Approximate values from a learned model for materials that may not exist (not simulated directly)

Compound, Symmetry, Theory, Estimated direct band gap [eV]
MoLi2P5O15, P21/m, ML-r2SCAN+U, 4.2
Ag6B2O7, P-1, ML-HSE06, 1.1